Machine-learning estimates, not calculations

Formula & Symmetry & System & Method & Remark & Result \\
\hline
C & Fd-3m & H on C's site next to Te on C's site & estimated hybrid DFT (HSE06) & shallow levels aren't counted & transition level ε(+/0) measured down from the CBM 2.49 eV \\
CaF2 & Fm-3m & Mn on Ca's site next to interstitial Li & surrogate hybrid DFT (HSE06) & shallow levels aren't counted & transition level ε(2+/+) measured down from the CBM 6.58 eV \\
rutile titania & - & H–P complex (H$_{i}$–P$_{Ti}$) & ML-hybrid DFT (HSE06) & shallow levels aren't counted & transition level ε(2+/0) measured down from the CBM 0.45 eV \\
wurtzite aluminum nitride & P6$_{3}$mc, #186 & K–Ca complex (K$_{i}$–Ca$_{Al}$) & surrogate hybrid DFT (HSE06) & shallow levels aren't counted & transition level ε(2+/+) measured down from the CBM 5.51 eV \\
α-quartz silicon dioxide & - & N–Al complex (N$_{i}$–Al$_{Si}$) & surrogate hybrid DFT (HSE06) & shallow levels aren't counted & transition level ε(0/−) measured down from the CBM 3.58 eV \\
diamond cubic silicon & Fd$\bar{3}$m, #227 & Na–Li complex (Na$_{i}$–Li$_{i}$) & ML-estimated hybrid DFT (HSE06) & shallow levels aren't counted & transition level ε(2+/0) measured down from the CBM 0.16 eV \\
m-hafnia & - & Si–Ag complex (SiHf–AgHf) & ML-hybrid DFT (HSE06) & shallow levels aren't counted & transition level ε(2−/3−) measured down from the CBM 3.57 eV \\
theta-aluminum oxide & - & Mn–Ta complex (Mn$_{i}$–Ta$_{Al}$) & surrogate hybrid DFT (HSE06) & shallow levels aren't counted & transition level ε(0/−) measured down from the CBM 0.56 eV \\
HfZrO4 & Pc & Ti on Hf's site next to Zn on Zr's site, an ordered alloy & ML-estimated hybrid DFT (HSE06) & shallow levels aren't counted & transition level ε(0/−) measured down from the CBM 4.46 eV \\
4H-silicon carbide & - & Cu–Cl complex (Cu$_{i}$–Cl$_{C}$) & estimated hybrid DFT (HSE06) & shallow levels aren't counted & transition level ε(+/0) measured down from the CBM 0.66 eV \\
magnesia & Fm$\bar{3}$m, #225 & Li–Ga complex (Li$_{i}$–Ga$_{Mg}$) & ML-predicted hybrid DFT (HSE06) & shallow levels aren't counted & transition level ε(2+/0) measured down from the CBM 1.43 eV \\
rutile germania & - & Br–As complex (BrO–AsGe) & estimated hybrid DFT (HSE06) & shallow levels aren't counted & transition level ε(2+/0) measured down from the CBM 0.84 eV \\
sinoite (disilicon dinitride oxide) & - & nitrogen divacancy (VN–VN) & ML-estimated hybrid DFT (HSE06) & shallow levels aren't counted & transition level ε(0/−) measured down from the CBM 2.78 eV \\